The numbers that follow are not calculations or measurements: all are machine-learned estimates of what the specified method would give. Some random noise has been added.

Checked the surrogate r2SCAN+rVV10 relaxed separation work (lower of the values for leaving the impurity on the film or on the substrate) for MoO2(010) covered first with a sheet density of 1.2e15 Mn atoms per cm² and then with Ag(111) (remark: this method has passed no lab check, and failed one on pairs that react) and got 2.61 J m⁻².
In this work, the relaxed film-substrate work of separation for a film of Cu(111) on La2SiO5(100) with B at a dose of 4.8e14 cm^-2 at the interface (remark: this method failed a lab check: a work of adhesion's change between two substrates) at the surrogate r2SCAN+rVV10 level is about 1.4 J m⁻².
Surrogate r2SCAN+rVV10 | an interface holding 1.83 ML of B between Sb(0001) and β-gallia-structured Al2O3(100) (remark: this method failed a lab check: a work of adhesion's change between two substrates) | work of separation (relaxed separated slabs minus the joined interface, per unit area, with the impurity on its preferred side) | about 0.3 J m⁻²
Next is Mo(110) on Na2O(111) with an amount of Cr equivalent to 1/4 ML where the two meet (remark: this method failed a lab check: a work of adhesion's change between two substrates), where surrogate r2SCAN+rVV10 puts the work of separation at 1.7 J m⁻².
As for Bi(0001) bonded to tetragonal zirconia-structured ZrO2(101) with Mn at a dose of 8.1e14 cm^-2 in between (remark: not checked against measurements), the work of adhesion (energy per area to part the interface into relaxed surfaces, leaving the impurity where the energy is lower) with surrogate r²SCAN comes out at 0.5 J m⁻².
Next is Au(001) on V-terminated VB2(0001) with 1/3 ML of N between them (remark: this method has passed no lab check, and failed one on pairs that react), where surrogate r2SCAN+rVV10 puts the work of separation at 2.1 J m⁻².
The relaxed separation work (lower of the values for leaving the impurity on the film or on the substrate) obtained with surrogate r²SCAN for Au(111) bonded to RuO2(101) with 7.2e14 atoms/cm² of Cl in between (remark: not checked against measurements) is 0.3 J m⁻².
Surrogate r²SCAN | the Ir(111)/La2O3(0001) junction incorporating 7.5 atoms of B per square nanometre (remark: not checked against measurements) | work of separation (relaxed separated slabs minus the joined interface, per unit area, with the impurity on its preferred side) | 2.2 J m⁻²
Surrogate r2SCAN+rVV10 work of separation after relaxation for the Cu(111)/MgB2(10-11) interface after the addition of a sheet density of 1.2e15 H atoms per cm² (remark: this method has passed no lab check, and failed one on pairs that react): about 0.89 J m⁻².
For the interface between Rh(001) and ZnAl2O4(001) containing a sheet density of 6.2e14 C atoms per cm² (remark: not checked against measurements), we find the surrogate r²SCAN relaxed adhesion energy (work per area to split the interface, minimized over which surface keeps the impurity) to be 0.79 J m⁻².
The surrogate r2SCAN+rVV10 data give the separation energy per unit area (after relaxation, impurity kept on the side that minimizes the energy) for the Al3Sc(111)/C49-structured TiSi2(111) interface after the addition of 9.7 atoms of O per square nanometre (remark: this method has passed no lab check, and failed one on pairs that react) as 0.9 J m⁻².
The surrogate r2SCAN+rVV10 data give the relaxed interfacial work of separation for Cu(111) on BaO-terminated BaZrO3(001) with 11.4 Cl atoms per square nanometre trapped beneath the film (remark: this method failed a lab check: a work of adhesion's change between two substrates) as 0.8 J m⁻².
